According to ML-r²SCAN+rVV10, a neutral S vacancy in In5As3S3 [Pmm2] has a ΔM_tot per vacancy of 0.00 Bohr magnetons.
At the ML-r2SCAN level, a neutral O vacancy in LiHf3AgO7 [P1] shows a ΔM_tot per vacancy of 0.00 Bohr magnetons.
At the ML-r2SCAN level, a neutral O vacancy in Ba16O15Cl [Im-3m] shows a ΔM_tot per vacancy of 0.01 Bohr magnetons.
According to ML-r²SCAN+rVV10, a neutral O vacancy in Sr4Bi2O [I-42d] has a ΔM_tot per vacancy of 0.00 Bohr magnetons.